Compound; Space group; Functional; Remark; net spin moment [μB per atom]
MnInAl2; I4/mcm; ML-GGA-PBEsol; -; 0.001
Tl2H2Te; P-1; ML-r²SCAN; -; 0.000
Sc4Hf3TaW8; R-3m; ML-r²SCAN; -; 0.001
Sr4TiTa3O12; P4/mmm; ML-r²SCAN; -; 0.000
SmBe2RhS5; Cm; ML-r²SCAN+rVV10; 4f moments left out; 0.000
Co8BC; P-6m2; ML-GGA-PBEsol; -; 0.973
ZrCO4; I41/a; ML-r²SCANh; -; 0.000
CsAgBiCl6; P-1; ML-r²SCAN+rVV10; -; 0.000
Ba4SiBiS3; Cmcm; ML-r²SCAN+rVV10; -; 0.000
TiSb(VO4)3; R-3; ML-r²SCAN+U+rVV10; -; 0.000
Rb2CsInSb2; Ibam; ML-r²SCAN+rVV10; -; 0.000
VZn3FeF11; P4/m; ML-PBE0; -; 0.009
Mn7Ge; Pm-3; ML-r²SCAN; -; 0.027
Cu2Ge; P63/mmc; ML-r²SCAN; -; 0.000
HfV2O5; Cmcm; ML-r²SCAN+U; -; 0.001
Tl5BiSe; P3; ML-r²SCAN+rVV10; -; 0.000